Source of all values: a machine-learned model estimating the named method's output, not calculations or measurements. Some random noise has been added.

Turning to a single Ti interstitial placed at the Hf-on-Ge(001) interface (remark: an idealized interface), the ML-r2SCAN dopant segregation energy (best interface site relative to the semiconductor interior, negative if the interface is preferred) amounts to about -3.4 eV.
The ML-HSE06 data give the neutral-pair binding energy (positive when the pair is more stable than its separate neutral parts) for the 1NN complex of Bi on the In sublattice with substitutional Ta on the In site in zinc-blende InP as 1.0 eV.
For reference, the ML-r2SCAN interface segregation energy (lowest-energy interface site minus semiconductor bulk site) for one Al atom in place of a host Ge atom where Ag meets Ge(110) (remark: an idealized interface) is -0.3 eV.
The ML-r2SCAN+rVV10 functional places the relaxed separation work (lower of the values for leaving the impurity on the film or on the substrate) for the TiN(001)/bixbyite-type Y2O3(110) junction incorporating N at a coverage of 0.11 ML (remark: this method failed a lab check: a work of adhesion's change between two substrates) at about 1.3 J/m².
ML-r2SCAN | a single Be atom replacing Si at the plane of contact between La (fcc) and SiGe(001) (remark: an idealized interface) | bulk-to-interface segregation energy | -1.41 eV
Property: pairing energy (isolated neutral defects minus neutral pair, positive if bound); system: the Ni interstitial and the Mo interstitial in adjacent positions in the Si (Fd-3m) lattice; ML-HSE06 value: 1.3 eV.
The predicted total binding energy for the dopant-decorated vacancy C3SeV in germanium (remark: all defects neutral), using ML-HSE06, is about 3.0 eV.
With exchange and correlation described by ML-HSE06, the interstitial-to-cluster binding energy for an interstitial Ti atom added to the vacancy-dopant cluster Ga4V in germanium (remark: all defects neutral) is 2.6 eV.
When the first-neighbour pair formed by an extra Na atom between lattice sites and Cr at an interstitial site in SiGe (F-43m) (remark: all defects neutral) is treated with ML-HSE06, the defect-pair binding energy is 0.94 eV.
For an extra W atom between lattice sites at an interface site in the Ti/Si(001) stack (remark: an idealized interface), the interfacial dopant segregation energy expected from ML-r2SCAN is -3.7 eV.
In this work, the relaxed adhesion energy (work per area to split the interface, minimized over which surface keeps the impurity) for Ag(111) in contact with Ru-ended RuSi(111) (caesium chloride structure) across an interface containing 1/3 ML of C (remark: this method has passed no lab check, and failed one on pairs that react) at the ML-r2SCAN+rVV10 level is 2.3 J/m².
Going by ML-HSE06, the pair stabilization energy (energy saved by combining two neutral defects into a neutral complex) for the nearest-neighbour pair of a single Au interstitial and substitutional Si on the Se site in zinc-blende ZnSe should be about 2.1 eV.
The ML-HSE06 data give the complex binding energy (sum of the two neutral formation energies minus that of the neutral pair) for a pair of adjacent defects in bulk 2H-WS2 comprising an extra Ta atom between lattice sites and Ru at an interstitial site as about 0.8 eV.
